Estimated by a model fitted to DFT

Formula & System & Functional & Remark & Result \\
\hline
monoclinic ZrO2 & Na substituting for Zr next to Si in place of one O atom & ML-HSE06 & shallow levels aren't counted & transition level below conduction band (+3/+1) 2.61 eV \\
bixbyite In2O3 & substitutional As on the O sublattice next to a Fe interstitial & ML-HSE06 & shallow levels aren't counted & depth of the +7/+5 level below the CBM 2.01 eV \\